Machine-learning estimates, not calculations

Formula & Functional & Remark & Separation work [J/m2] \\
\hline
Pm-3m LaPd3(110) on P-421m BaSe3(100) & estimated r2SCAN+rVV10 & this method failed a lab check: work of separation & 2.01 \\